Approximate values: calculated results with some random noise added.

For a system consisting of an Al$_{0.125}$Ga$_{0.875}$P$_{0.6875}$Sb$_{0.3125}$/Ge heterostructure, (110) orientation, at the in-plane lattice constant of Ge, the approximate HSE06 with spin–orbit coupling barrier height for holes going from Al$_{0.125}$Ga$_{0.875}$P$_{0.6875}$Sb$_{0.3125}$ to Ge is -0.3 eV.
The entry for an In$_{0.25}$Ga$_{0.75}$As$_{0.625}$P$_{0.375}$/Al$_{0.5625}$Ga$_{0.4375}$As$_{0.5625}$P$_{0.4375}$ heterostructure, (001) orientation, at the in-plane lattice constant of GaAs records the approximate HSE06 with spin–orbit coupling barrier height for holes going from In$_{0.25}$Ga$_{0.75}$As$_{0.625}$P$_{0.375}$ to Al$_{0.5625}$Ga$_{0.4375}$As$_{0.5625}$P$_{0.4375}$ as about 0.45 eV.
The short answer is that the approximate dielectric-dependent hybrid with spin–orbit coupling barrier height for holes going from PbZrO$_{3}$ to BaZrO$_{3}$ for a PbZrO$_{3}$/BaZrO$_{3}$ heterostructure, (001) orientation, at the in-plane lattice constant of PbZrO$_{3}$ is about 1.12 eV.
At the approximate HSE06 with spin–orbit coupling level, the barrier height for holes going from GaN to In$_{0.1875}$Al$_{0.3125}$Ga$_{0.5}$N for a GaN/In$_{0.1875}$Al$_{0.3125}$Ga$_{0.5}$N heterostructure, (0001) orientation, at the in-plane lattice constant of GaN (remark: this method failed a lab check: barrier for holes) is -0.2 eV.
According to approximate HSE06 with spin–orbit coupling, the barrier height for holes going from CdS$_{0.5}$Te$_{0.5}$ to InAs$_{0.6875}$Sb$_{0.3125}$ for a CdTe$_{0.5}$S$_{0.5}$/InSb$_{0.3125}$As$_{0.6875}$ heterostructure, (110) orientation, at the in-plane lattice constant of CdS$_{0.5}$Te$_{0.5}$ (remark: a layer has next to no gap) equals -0.83 eV.
Property: barrier height for holes going from GaAs$_{0.375}$Sb$_{0.625}$ to In$_{0.6875}$Al$_{0.3125}$As; system: GaAs0.375Sb0.625/In0.6875Al0.3125As on InP(001); approximate HSE06 with spin–orbit coupling value: 0.9 eV.
Density functional theory with approximate HSE06 with spin–orbit coupling puts the barrier height for holes going from AlSb to InP$_{0.5}$Sb$_{0.5}$ for an AlSb/InSb$_{0.5}$P$_{0.5}$ heterostructure, (001) orientation, at the in-plane lattice constant of InAs at 0.1 eV.
The barrier height for holes going from Ba$_{0.5}$Pb$_{0.5}$ZrO$_{3}$ to BaZrO$_{3}$ that approximate dielectric-dependent hybrid with spin–orbit coupling assigns to Ba0.5Pb0.5ZrO3/BaZrO3 on Ba0.5Pb0.5ZrO3(001) is 0.7 eV.
The approximate HSE06 with spin–orbit coupling result for the barrier height for holes going from GaAs$_{0.875}$Sb$_{0.125}$ to AlAs$_{0.875}$Sb$_{0.125}$ of a GaSb$_{0.125}$As$_{0.875}$/AlSb$_{0.125}$As$_{0.875}$ heterostructure, (001) orientation, at the in-plane lattice constant of GaAs is about 0.5 eV.
For reference, the approximate HSE06 with spin–orbit coupling barrier height for holes going from In$_{0.5}$Al$_{0.5}$As to In$_{0.625}$Al$_{0.375}$As$_{0.8125}$P$_{0.1875}$ for In0.5Al0.5As/In0.625Al0.375As0.8125P0.1875 on InP(001) is 0.11 eV.
Approximate dielectric-dependent hybrid with spin–orbit coupling barrier height for holes going from PbSnO$_{3}$ to La$_{0.5}$Y$_{0.5}$ScO$_{3}$ for a PbSnO$_{3}$/Y$_{0.5}$La$_{0.5}$ScO$_{3}$ heterostructure, (001) orientation, at the in-plane lattice constant of La$_{0.5}$Y$_{0.5}$ScO$_{3}$: 0.35 eV.
With exchange and correlation described by approximate HSE06 with spin–orbit coupling, the barrier height for holes going from AlAs$_{0.125}$Sb$_{0.875}$ to GaP$_{0.0625}$Sb$_{0.9375}$ for an AlSb$_{0.875}$As$_{0.125}$/GaSb$_{0.9375}$P$_{0.0625}$ heterostructure, (001) orientation, at the in-plane lattice constant of GaSb is -0.60 eV.
